Output of a DFT surrogate for known or invented materials (not first-principles results)

Calculations on Ba3Sn2 (P43212) with ML-r2SCAN yield an ε∞ (r2SCAN) of 19.5.

With ML-r2SCAN, we obtain for ABW-type RbAlSiO4 an ε∞ (r2SCAN) of 2.38.